Note: every value here is a machine-learned estimate of the named method's result; none was calculated or measured. Some random noise has been added.

The estimated HSE06 functional places the interstitial trapping energy (energy before capture minus energy after, neutral charge states throughout) for N at an interstitial site held at the vacancy-centred Ge3V cluster in Si-I at about 3.8 eV.
With exchange and correlation described by estimated r2SCAN, the energy of segregation (dopant at the optimal interface site minus dopant in the semiconductor) for interstitial Ru in the interfacial region of YGe/SiGe(100) (remark: an idealized interface) is -2.6 eV.
For an extra Fe atom between lattice sites at the buried interface of NbC (rock salt)-covered Si(100) (remark: an idealized interface), the estimated r2SCAN energy of segregation (dopant at the optimal interface site minus dopant in the semiconductor) is about -3.1 eV.
Using estimated HSE06, we find that the pairwise binding energy for an added Al atom on top of the layer in the first coordination shell of one W atom adsorbed on the sheet in WSe2 monolayer (remark: all defects neutral) is 0.8 eV.
For the relaxed work of separation (impurity left on the energetically preferred surface) for HfO2(101) (tetragonal zirconia type) coated with In(101), with an amount of Ti equivalent to 0.50 ML at the boundary (remark: not checked against measurements), the estimated r2SCAN value is about 0.94 J/m2.
With exchange and correlation described by estimated HSE06, the complex binding energy for neutral defects (positive means attraction) for the silver–cobalt complex (Ag_Ge–Co_Si) in zinc-blende SiGe (chemically ordered alloy) is 0.55 eV.
For the best-site segregation energy of an extra Zr atom between lattice sites at the interface of Si(100) with an overlayer of Sc3Si5 (remark: an idealized interface), estimated r2SCAN yields -1.14 eV.
Note that the estimated HSE06 complex binding energy for neutral pair from neutral constituents (isolated defects minus complex) for Ru on Si's site next to interstitial Cl in diamond cubic Si (Fd-3m) is 0.54 eV.
Note on the C_i–Sb_Ti center in rutile (TiO2): complex binding energy (energy released on pairing) for neutral pair from neutral constituents with estimated HSE06 is 0.7 eV.
Estimated r2SCAN puts the work of adhesion (energy per area to part the interface into relaxed surfaces, leaving the impurity where the energy is lower) for an interface holding 3.7e14 O atoms per square centimetre between Cu(001) and SiC(11-20) (4H type) (remark: not checked against measurements) at 2.44 J/m2.
For Se on a host lattice site in the interfacial region of TiCu2Al/Si(111) (remark: an idealized interface), the bulk-to-interface transfer energy (dopant energy at the best interface site minus that in the semiconductor) expected from estimated r2SCAN is -2.9 eV.
If estimated r2SCAN is used for Sn(100) deposited over a sheet density of 1.1e15 F atoms per cm² on ZrO2(001) (tetragonal zirconia type) (remark: not checked against measurements), the resulting relaxed adhesion energy (work per area to split the interface, minimized over which surface keeps the impurity) is 1.0 J/m2.
With estimated HSE06, the binding energy (positive if they attract) (between neutral defects) for a nearest-neighbor V_Ge–Mn_i pair in zinc-blende Si0.5Ge0.5 (ordered alloy structure) is 3.2 eV.
The estimated HSE06 data give the binding energy (positive if they attract) (between neutral defects) for interstitial Al adjacent to interstitial Fe in tetragonal strontium titanate as 1.00 eV.
Based on estimated r2SCAN, the segregation energy (best interface site versus semiconductor bulk, negative values favour pile-up) for the BaSi6/Si(100) interface with the S-on-Si substitution (remark: an idealized interface) is estimated at about -3.3 eV.
The estimated HSE06 functional places the E_bind for neutral pair from neutral constituents (positive means attraction) for the lithium-strontium pair (Liᵢ–Sr_{Ge}) in Ge at 1.8 eV.
